Calculated results with some random noise added

Task: estimate the approximate HSE result for Ca on Hf's site next to La on Hf's site in monoclinic HfO2 (P21/c).
Answer: binding energy E_b for E_F = E_v + E_g/2 (energy cost of separating the pair) -0.36 eV

Q: What does approximate HSE give for the H–Mg complex (H_{i}–Mg_{Al}) in sapphire (Al2O3)?
A: The ε(0/2-) − E_v is 6.02 eV.

Task: estimate the approximate HSE result for the vacancy–Sc complex (V_{C}–Sc_{Si}) in 4H-SiC (P6_3mc).
Answer: binding energy E_b for neutral pair from neutral constituents (energy cost of separating the pair) 4.12 eV

Task: estimate the approximate HSE result for the Sc–Cl complex (Sc_{Zr}–Cl_{O}) in monoclinic ZrO2 (P2_1/c) (remark: the host may rearrange around Cl_O(+3)).
Answer: binding energy E_b for Cl_{O}^{3+} + Sc_{Zr}^{-} → (Cl_{O}–Sc_{Zr})^{2+} (energy cost of separating the pair) 1.39 eV

Q: What does approximate HSE give for the Zn–C complex (Zn_{Ga}–C_{N}) in wurtzite GaN (P6_3mc)?
A: The binding energy E_b for C_{N}^{0} + Zn_{Ga}^{-} → (C_{N}–Zn_{Ga})^{-} (energy cost of separating the pair) is 0.66 eV.

Q: What does approximate r²SCAN give for diffusion of interstitial N in fcc Al?
A: The migration barrier in all three dimensions is 1.24 eV.

Task: estimate the approximate HSE result for the Li–Ag complex (Li_{Zn}–Ag_{Zn}) in wurtzite ZnO (P6_3mc) (remark: Li_Zn probably holds its hole too weakly here).
Answer: binding energy E_b for E_F = E_v + E_g/2 (energy cost of separating the pair) -0.02 eV

Task: estimate the approximate HSE result for the N–Ga complex (N_{Ge}–Ga_{Ge}) in diamond-cubic Ge (Fd-3m).
Answer: E_c − ε(0/-) 0.37 eV

Q: What does approximate HSE give for the O–Al complex (O_{N}–Al_{B}) in h-BN (P6_3/mmc)?
A: The binding energy E_b for Al_{B}^{-} + O_{N}^{0} → (Al_{B}–O_{N})^{-} (energy cost of separating the pair) is 3 eV.

Task: estimate the approximate HSE result for the H–vacancy complex (H_{i}–V_{In}) in bixbyite In2O3 (Ia-3) (remark: the host may rearrange around v_In–H_i(+1)).
Answer: binding energy E_b for E_F = E_v + E_g/2 (energy cost of separating the pair) 1.56 eV

Q: What does approximate HSE give for B on Mg's site next to F on O's site in MgO (Fm-3m) (remark: B_Mg–F_O can rearrange into a lower defect)?
A: The binding energy E_b for neutral pair from neutral constituents (energy cost of separating the pair) is 1.66 eV.

Q: What does approximate HSE give for the Fe–C complex (Fe_{Ga}–C_{O}) in β-Ga2O3?
A: The binding energy E_b for C_{O}^{0} + Fe_{Ga}^{0} → (C_{O}–Fe_{Ga})^{0} (energy cost of separating the pair) is -0.09 eV.